# Output of a DFT surrogate for real and hypothetical materials (not calculations)

[ML-r²SCAN] BaRh2GeP (I4mm): shear modulus μ = 46.5 GPa
[ML-r²SCAN] As3GaMg3 (#62): shear modulus μ = 29.9 GPa
[ML-r²SCAN+U] Ge3La4Mn6O26 (#2): shear modulus μ = 68 GPa
[ML-r²SCAN] Fe2Hf16Mg8Rh (#71): shear modulus μ = 45.8 GPa
[ML-r²SCAN] Ni7Pt4Ge (Cm): shear modulus μ = 78 GPa
[ML-r²SCAN] MgP4Ru6 (#187): shear modulus μ = 99 GPa
[ML-r²SCAN] ScSnSr (#129): shear modulus μ = 27.9 GPa
[ML-r²SCAN+U] BaCo(SO4)2 (C2/m): shear modulus μ = 26.6 GPa